ML-r2SCAN meta-GGA predicts that Ni2Cu3Ca4 intermetallic in R-3m has a lowest bulk plasmon energy of 9.1 eV.